Estimates, from a fitted model

The ML-estimated band gap energy shown by CuNb2PS10 is 0.65 eV.
The ML-estimated band gap energy shown by K6Ta0.94Nb3.06S22 is 2.13 eV.
The ML-estimated band gap energy shown by AlLa3MgO7 is 5.43 eV.
The ML-estimated band gap energy shown by CdO14S2Sm2Te2 is 4.88 eV.
The ML-estimated band gap energy shown by Sr3Cl4 (I-43d) is 2.08 eV.
The ML-estimated band gap energy shown by Sr2SbBiO6 is 2.77 eV.
The ML-estimated band gap energy shown by Nd0.96Tl0.04H0.92I2 is 3.72 eV.
The ML-estimated band gap energy shown by CuIn0.93Al0.07Se2 is 0.83 eV.
The ML-estimated band gap energy shown by Mo0.25W0.75O2 is 0.47 eV.
The ML-estimated band gap energy shown by ErKO8W2 (I41/a) is 4.71 eV.
The ML-estimated band gap energy shown by Bi2Mn4Te4S3 is 0.19 eV.
The ML-estimated band gap energy shown by AgRbTe3Zr is 0.60 eV.